monoclinic Nb4Ag2Se11 (space group C2/m, No. 12) / ML-r2SCAN+rVV10 / bulk modulus 40 GPa
trigonal InCsGeCl6 (space group P312, No. 149) / ML-r2SCAN+rVV10 / bulk modulus 16 GPa
ThNi4Si2 (space group Cmmm) / ML-r²SCAN / bulk modulus 168 GPa
La2CuAgC (space group P4/mmm) / ML-r²SCAN / bulk modulus 75 GPa
BaTi2Ge8N14 (space group P3m1) / ML-r²SCAN / bulk modulus 171 GPa
hexagonal Mo10P3Ge3 (space group P-62m, No. 189) / ML-PBEsol / bulk modulus 238 GPa
trigonal ordered Hf0.25Zr0.75As (space group P3m1, No. 156) / ML-r²SCAN / bulk modulus 128 GPa
cubic Rb8Se3O (space group Fm-3m, No. 225) / ML-r2SCAN+rVV10 / bulk modulus 17 GPa
tetragonal SnZnNi2 (space group P4/mmm, No. 123) / ML-PBEsol / bulk modulus 157 GPa
YHfSnPd7 (space group C2/m) / ML-r²SCAN / bulk modulus 152 GPa
orthorhombic CoTa4La2Se9S (space group Cmmm, No. 65) / ML-r²SCAN / bulk modulus 80 GPa
tetragonal CaAg2Br4 (space group I-42m, No. 121) / ML-r2SCAN+rVV10 / bulk modulus 20 GPa